ML estimates for known or invented materials (not calculations):

Task: estimate the ML-r²SCAN+rVV10 with HSE06 band edges result for rhombohedral GeTe (11-20) with a Zn₂PN₃ (100) overlayer.
Answer: valence band offset of Zn₂PN₃ with respect to GeTe -1.67 eV

Q: What does ML-r²SCAN+rVV10 give for La₂Si₂O₇ (011)/CuBS₂ (110) (remark: this method failed a lab check)?
A: The work of separation (WoS) is 0.43 J m⁻².

Task: estimate the ML-DFT (r2SCAN) result for Ni₃InEu₃Ge₄ (space group I-43m).
Answer: predicted Eg 0.00 eV

Q: What does ML-r²SCAN with HSE06 band edges give for Ta2Co on Ge(111) (remark: this method failed a lab check)?
A: The Schottky barrier Φn is 0.59 eV.